# Neural-network predictions for possibly hypothetical materials (not simulated directly)

| formula | space group | method | result |
|---|---|---|---|
| InCoF4 | C2/c | ML-r²SCAN | r2SCAN-calculated ε_inf 4.01 |
| Al4Si33C36 | P3m1 | ML-r²SCAN | r2SCAN-calculated ε_inf 6.60 |
| monoclinic BiY3Ca2Te4S4 | P2_1/c | ML-r²SCAN | r2SCAN-calculated ε_inf 7.71 |
| orthorhombic FeMnGeO4 | Pnma | ML-HSE06 | ion-clamped dielectric constant 3.71 |
| monoclinic P7H8C7O3 | C2/c | ML-r2SCAN and r2SCAN+rVV10 | ion-clamped dielectric constant 3.39 |
| hexagonal TiAl2MgO6 | P6_3mc | ML-r²SCAN | r2SCAN-calculated ε_inf 3.78 |
| orthorhombic AlMg2Sr4S4Cl7 | Pnma | ML-r2SCAN and r2SCAN+rVV10 | ion-clamped dielectric constant 3.45 |
| BaNb2O6 | I-4 | ML-r²SCAN | r2SCAN-calculated ε_inf 4.45 |
| triclinic BiNiY3Sb2S2 | P1 | ML-r²SCAN | r2SCAN-calculated ε_inf 17.4 |
| Cs2Li2UTe4 | C2/m | ML-HSE06 | ion-clamped dielectric constant 5.30 |
| rhombohedral ScYS3 | R3c | ML-r²SCAN | r2SCAN-calculated ε_inf 6.63 |
| triclinic LiSm12Si4Ag3Se7S21 | P-1 | ML-r2SCAN and HSE06 | ion-clamped dielectric constant 6.51 |
| orthorhombic ZnF2 (zinc fluoride) | Cmce | ML-PBEsol+U | ion-clamped dielectric constant 2.55 |
| monoclinic Cu2Fe3Sc7Tm2O20 | Cc | ML-HSE06 | ion-clamped dielectric constant 4.33 |
| Fe4Se5 | P4/n | ML-HSE06 | ion-clamped dielectric constant 8.2 |
| orthorhombic YGdO3 | Imma | ML-r²SCAN | ion-clamped dielectric constant 4.14 |